Compound  Space group  Theory  Average sound velocity [km s⁻¹]
K3Y3PaS8  R-3m  ML-r²SCAN+rVV10  3.05